Predictions of a model fitted to DFT for materials that may not exist (not calculations).

| crystal | symmetry | system | theory | remark | result |
|---|---|---|---|---|---|
| In0.25Ga0.75N/AlAs heterostructure, strained to ZnO (10−10) | - | - | ML-HSE06+SOC | this method failed a lab check | electron barrier from the first layer into the second 0.63 eV |
| Fe6In2Ru6TiV4 | R-3m | - | ML-r²SCAN | - | resistivity at 300 K 51 μΩ cm |
| interface between VPd3 and 4H-SiC (0001) | - | - | ML-r²SCAN | - | interface energy 0.91 J/m² |
| AuBiSr | P63/mmc | - | ML-r²SCAN+rVV10 | - | formation energy -0.82 eV per atom |
| Sb2Sr4Te | I-42d | (102) face | ML-r²SCAN | - | surface energy 0.61 J/m² |
| BrCdCl2Cs | P4/mbm | - | ML-r²SCAN | - | electronic permittivity by r2SCAN 3.38 |
| C2/m TiO (001) contact to Fm-3m SrO (100) | - | - | ML-r²SCAN+rVV10 with HSE06 band edges | this method failed a lab check | electron barrier 0.50 eV |
| amorphous Mg0.51Zn0.32Al0.17O1.085 | - | - | ML-r²SCAN with HSE06's shift | a learned potential made the glass; this method failed a lab check | predicted Tauc gap 3.41 eV |